Estimated by a model fitted to DFT

* B1 MgO, I at an O site beside a C_Mg substitution: ML-estimated HSE06 (remark: shallow levels aren't counted) -1/-3 thermodynamic level below the CBM 0.9 eV
* bixbyite Y2O3, 1NN complex of the Cl_O substitutional defect with the Ba_Y substitutional defect: ML-predicted HSE06 (remark: shallow levels aren't counted) position of the 0/-1 level above the VBM 5.26 eV